Estimates, from a fitted model

ML-estimated volume resistivity [μΩ cm]:
La1.94Y0.06Co2Ga2C is 155
Ni2.76Co0.24Se4 (C2/m, No. 12) is 135
Mg1.6Ni12.4P7 is 96
GdPt3Zn is 39.0
S3Zr7 is 163
Ba2C is 209
Ba2Mg is 64
Lu2Y21O6 is 91
MnNiAs is 149
BaRh2Si2 is 40.5
Gd0.99Ce0.01Ni2P2 is 41.6
Nb0.45Au0.55 is 23.2
BaFe2As0.2P1.8 is 128
Hf5Bi3 (P6_3/mcm, No. 193) is 378
Be2CaSi2 is 49.5
YbFe2GePd16 is 42.0
YbPd4P2 is 87
MgNi0.02SbCu0.98 is 39.4
YbTa6SnRh2W9 is 93
BaNi2S2 is 114
YbSb2Ge2 is 76
Y0.75Eu0.25B2C2 is 41.9
SrIn9Co2 is 28.4
FeMn is 51